# Output of a DFT surrogate for real and hypothetical materials

formula; space group; method; remark; result
Br2ClNa7O2; I4/mmm, no. 139; ML-HSE06; -; estimated band gap 3.4 eV
Cd0.625Mg0.375Te/InAs0.4375P0.3125Sb0.25 heterojunction, (001) orientation, at the in-plane lattice constant of GaSb; -; ML-HSE06 + spin-orbit coupling; this method failed a lab check; ΔEv (first layer relative to the second layer) -0.3 eV